ML estimates for possibly hypothetical materials:

Sb2AsS2 in C2/m, Cl(S) center
functional: ML-DFT-HSE06
remark: further charges may be stable
charge-state transition level (1+/0) referenced to the VBM: 0.63 eV

HoGa3P4 in P-43m, Va(P) center
functional: ML-DD-RSH-CAM
remark: further charges may be stable; 4f levels left out
charge-state transition level (1+/0) referenced to the VBM: 1.16 eV

SrGeO2(SeO3)Zn in P-3, Va(O) center
functional: ML-r2SCAN with HSE06 band edges
remark: further charges may be stable
charge-state transition level (1+/0) referenced to the VBM: 1.72 eV

MgTiO3 in R3c, H(i) center
functional: ML-r2SCAN with HSE06 band edges
remark: further charges may be stable
charge-state transition level (1+/0) referenced to the VBM: 4.24 eV